Surrogate-model predictions

crystal  functional  work of separation per unit area [J/m²]
TbAs(100) with a MoP(10-10) overlayer  estimated r²SCAN+rVV10  1.35